ML-r2SCAN meta-GGA gives MgMoIr2Rh5W (P3m1) an absorption of a small sphere in water (700 to 1350 nm) of 3.0 μm²/μm³.
ML-r2SCAN meta-GGA gives rhombohedral Cu4Y3Si4 (R-3m) (remark: probably metallic, and in good metals electrons carry most of the heat) a minimum lattice thermal conductivity of 1.1 W/(m K).
ML-r2SCAN+U+rVV10 predicts that orthorhombic Mo2TlO2H7 (Pmmn) has a log moment slope with log volume of 0.4.
ML-r2SCAN meta-GGA predicts that orthorhombic Sr3Si4 (Immm) has a density of 3.5 g/cm³.
ML-r2SCAN meta-GGA gives trigonal K3As5O9 (P31m) an electron mass (in the ab plane) of 0.8 m_e.
ML-r2SCAN meta-GGA gives monoclinic Cu6Si6RuRh2 (Pm) a resistivity times mean free path of 21 ×10⁻¹⁶ Ω m².
ML-r2SCAN meta-GGA predicts that monoclinic Sc3C2 (C2/m) (remark: probably metallic, and in good metals electrons carry most of the heat) has a minimum lattice thermal conductivity of 1.5 W/(m K).
ML-r2SCAN+rVV10 predicts that triclinic TlSbH2F8 (P-1) has a predicted least direct gap with spin-orbit coupling of 4.8 eV.
ML-r2SCAN meta-GGA gives tetragonal Zn7Cu11Pd2 (P4/mmm) an elastic constant (C13) of 133 GPa.
ML-r2SCAN meta-GGA gives PtZrN2 (I-42d) a reflectance (550 nm) of 29 %.
ML-r2SCAN meta-GGA gives Mg8Mn12Sb3As2Se40 (F-43m) a states at Fermi level of 0.26 per eV per atom.
ML-r2SCAN meta-GGA predicts that tetragonal Zn4Ti3Pt (P4/mmm) has an elastic constant (C44) of 96 GPa.
ML-r2SCAN meta-GGA predicts that tetragonal Ga6Zn2Ca (P4/mmm) has an elastic constant (C44) of 18 GPa.
ML-r2SCAN meta-GGA gives the (105) surface of CaO2 (I4/mmm) a predicted gap at face of 3.4 eV.
ML-r2SCAN+rVV10 gives orthorhombic MoH4N3Cs (Pnma) an elastic constant (C12) of 20 GPa.
ML-r2SCAN meta-GGA predicts that iron-cobalt-germanium-boron metallic glass (51 at.% Fe, 12 at.% Co, 19 at.% Ge and 18 at.% B) (remark: a learned potential made the glass) has a mean coordination of 12.